Estimates from a network trained on simulations for possibly hypothetical materials

Q: What does ML-r2SCAN give for Au3Sn4 [R-3m]?
A: The DFT+SOC formation energy is -0.10 eV/atom.

Task: estimate the ML-r2SCAN result for orthorhombic RbPaB2S6 [Cmcm].
Answer: DFT+SOC formation energy -1.16 eV/atom

Task: estimate the ML-r2SCAN result for orthorhombic intermetallic K2Pt3 [Immm].
Answer: DFT+SOC formation energy -0.21 eV/atom

Task: estimate the ML-r2SCAN result for Hf2MoCr3 [R-3m].
Answer: DFT+SOC formation energy 0.03 eV/atom

Q: What does ML-r2SCAN give for monoclinic intermetallic Y3MgAg4 [C2/m]?
A: The DFT+SOC formation energy is -0.28 eV/atom.

Task: estimate the ML-r2SCAN result for cubic Ca2ZnVO6 (calcium zinc vanadium oxide) [Fm-3m].
Answer: DFT+SOC formation energy -2.49 eV/atom

Task: estimate the ML-r2SCAN result for monoclinic Ti9N (titanium nitride) [C2/m].
Answer: DFT+SOC formation energy -0.39 eV/atom

Task: estimate the ML-r²SCAN+rVV10 result for RbLiCeTe3 [Cmcm].
Answer: DFT+SOC formation energy -1.37 eV/atom

Task: estimate the ML-r2SCAN result for monoclinic Na3SbBr2F6 [Pc].
Answer: DFT+SOC formation energy -2.43 eV/atom

Task: estimate the ML-r2SCAN result for tetragonal intermetallic Hf4TiZn5 [P4/mmm].
Answer: DFT+SOC formation energy -0.23 eV/atom

Task: estimate the ML-r²SCAN+U result for monoclinic Cs3FeF6 (cesium iron fluoride) [P2_1/c].
Answer: DFT+SOC formation energy -2.95 eV/atom

Q: What does ML-r²SCAN+rVV10 give for rhombohedral K2La2Pd2WS9 [R3m]?
A: The DFT+SOC formation energy is -1.30 eV/atom.

Task: estimate the ML-r2SCAN result for orthorhombic intermetallic Y3Ir2Zn [Cmmm].
Answer: DFT+SOC formation energy -0.72 eV/atom

Task: estimate the ML-r2SCAN result for rhombohedral intermetallic Mg3Ni12Sn [R-3m].
Answer: DFT+SOC formation energy -0.07 eV/atom

Task: estimate the ML-r2SCAN result for tetragonal intermetallic Ba2Au4In3Bi [P-4m2].
Answer: DFT+SOC formation energy -0.58 eV/atom

Task: estimate the ML-r2SCAN result for Ca2AgRh3Si4 [P-4m2].
Answer: DFT+SOC formation energy -0.72 eV/atom